Machine-learning estimates, not calculations

Task: estimate the ML-predicted r2SCAN+rVV10 result for I4/mcm CuAl2(110) on I4/mmm TiH2(101).
Answer: ideal work of separation (W_sep) 1.83 J/m^2

Q: What does ML-predicted r2SCAN+rVV10 give for ZnAl₂Se₄(100) covered by Ge(100)?
A: The ideal work of separation (W_sep) is 0.86 J/m^2.

Task: estimate the ML-predicted r2SCAN+rVV10 result for BeS(110) covered by Ge(110).
Answer: ideal work of separation (W_sep) 0.66 J/m^2

Q: What does ML-predicted r2SCAN+rVV10 give for CoSi(100) covered by bcc W(110)?
A: The ideal work of separation (W_sep) is 4.62 J/m^2.

Q: What does ML-predicted r2SCAN+rVV10 give for Fd-3m MgCu2(100) on R-3c AlF3(10-14) (remark: this method failed a lab check: work of separation)?
A: The ideal work of separation (W_sep) is 0.82 J/m^2.

Q: What does ML-predicted r2SCAN+rVV10 give for tetragonal HfO₂(101) covered by NdNbO₄(010)?
A: The ideal work of separation (W_sep) is 1.57 J/m^2.

Q: What does ML-predicted r2SCAN+rVV10 give for InAs(111)A covered by Mg(0001) (remark: this method failed a lab check: work of separation)?
A: The ideal work of separation (W_sep) is 1.13 J/m^2.

Task: estimate the ML-predicted r2SCAN+rVV10 result for ZnSiN₂(010) covered by fcc Co(100) (remark: this method failed a lab check: work of separation).
Answer: ideal work of separation (W_sep) 2.45 J/m^2